Estimates, from a fitted model

CeBrO shows an ML-estimated energy gap of around 3.00 electron-volts. PCuO has an ML-estimated bandgap of 1.8 eV at room temperature.